{"compound": "WMo(100) surface", "space_group": "Pmma, orthorhombic", "method": "ML-RPBE", "RPBE-calculated adsorption energy E_ads for CO [eV]": -1.71}
{"compound": "Nb18N19(22-3) surface", "space_group": "C2, monoclinic", "method": "ML-RPBE", "E_ads(O) from RPBE [eV]": -1.51}
{"compound": "Al4Ac(101) surface", "space_group": "I4/mmm, tetragonal", "method": "an ML model of the study of adsorption in HSE06 (starting from r2SCAN's structures)", "E_ad of Cl using HSE06 [eV]": -2.25}
{"compound": "Pr3VCo5B16", "space_group": "Immm", "system": "(100) surface", "method": "an ML model of the study of adsorption in HSE06 (starting from r2SCAN's structures)", "E_ad of C using HSE06 [eV]": 1.63}
{"compound": "AgNi(101) surface", "space_group": "P4/mmm, tetragonal", "method": "ML-r2SCAN", "H2O adsorption energy (r2SCAN) [eV]": -0.38}
{"compound": "Al2AsP(11-20) surface", "space_group": "R3m, rhombohedral", "method": "an ML model of the study of adsorption in HSE06 (starting from r2SCAN+rVV10's structures)", "E_ad of O using HSE06 [eV]": 0.40}
{"compound": "Mn5TlTe4(10-110) surface", "space_group": "R-3m, rhombohedral", "method": "ML-RPBE", "E_ads(H) from RPBE [eV]": 0.40}
{"compound": "Y6CTe5", "space_group": "C2/m", "system": "(11-1) surface", "method": "ML-RPBE", "E_ads(N) from RPBE [eV]": -1.30}
{"compound": "ZrGe3(100) surface", "space_group": "Cmcm, orthorhombic", "method": "an ML model of the study of adsorption in HSE06+D4 (starting from r2SCAN's structures)", "energy change on carbon adsorption using the HSE06 hybrid functional with Grimme's D4 dispersion [eV]": 2.83}
{"compound": "YCo3Zn9", "space_group": "C2/m", "system": "(110) surface", "method": "ML-r2SCAN", "meta-GGA (r2SCAN) adsorption energy for *H [eV]": -0.51}
{"compound": "SnPt6Ni5(100) surface", "space_group": "Immm, orthorhombic", "method": "an ML model of the study of adsorption in HSE06 (starting from r2SCAN's structures)", "energy of adsorption of OH from the Heyd–Scuseria–Ernzerhof (HSE06) functional [eV]": 0.16}
{"compound": "AlZn(0001) surface", "space_group": "P-6m2, hexagonal", "method": "ML-r2SCAN", "NH3 adsorption energy (r2SCAN) [eV]": -0.53}
{"compound": "Zn3Y2(001) surface", "space_group": "Immm, orthorhombic", "method": "ML-RPBE", "RPBE-calculated adsorption energy E_ads for CO [eV]": -1.60}
{"compound": "Ag3LaCa(010) surface", "space_group": "Cmcm, orthorhombic", "method": "ML-r2SCAN", "meta-GGA (r2SCAN) adsorption energy for *O [eV]": -2.18}
{"compound": "ZrSiC2(10-14) surface", "space_group": "R-3m, rhombohedral", "method": "ML-RPBE", "E_ads(N) from RPBE [eV]": -0.28}
{"compound": "Co2MnHf3(113) surface", "space_group": "P4/mmm, tetragonal", "method": "ML-BEEF-vdW, on RPBE's structures", "O adsorption energy (BEEF-vdW) [eV]": -2.75}
{"compound": "Ga3NiO3(20-1) surface", "space_group": "Cm, monoclinic", "method": "an ML model of the study of adsorption in HSE06+D4 (starting from r2SCAN's structures)", "energy change on hydrogen adsorption using the HSE06 hybrid functional with Grimme's D4 dispersion [eV]": -0.40}
{"compound": "Cu2MnTe3", "space_group": "P21/m", "system": "(100) surface", "method": "ML-RPBE", "E_ads(C) from RPBE [eV]": 4.27}
{"compound": "Ti3Cu2O7(10-1) surface", "space_group": "P-1, triclinic", "method": "an ML model of the study of adsorption in HSE06 (starting from r2SCAN+rVV10's structures)", "energy of adsorption of CO from the Heyd–Scuseria–Ernzerhof (HSE06) functional [eV]": -0.69}
{"compound": "CuNi2Sb(110) surface", "space_group": "Fm-3m, cubic", "method": "ML-RPBE", "RPBE-calculated adsorption energy E_ads for CO [eV]": -1.23}
{"compound": "CuO2", "space_group": "P42/mnm", "system": "(001) surface", "method": "ML-RPBE", "RPBE-calculated adsorption energy E_ads for OH [eV]": 1.50}
{"compound": "SnGaEu(11-20) surface", "space_group": "P63/mmc, hexagonal", "method": "an ML model of the study of adsorption in HSE06+D4 (starting from r2SCAN's structures)", "adsorption energy E_ads of COOH calculated using HSE06 with the D4 dispersion correction [eV]": -1.51}
{"compound": "Ti5Si2Sn(001) surface", "space_group": "Fmmm, orthorhombic", "method": "ML-RPBE", "RPBE-calculated adsorption energy E_ads for CO [eV]": -2.78}
{"compound": "CrSr3O5(100) surface", "space_group": "P4/nmm, tetragonal", "method": "an ML model of the study of adsorption in HSE06+D4 (starting from r2SCAN's structures)", "energy change on fluorine adsorption using the HSE06 hybrid functional with Grimme's D4 dispersion [eV]": -1.50}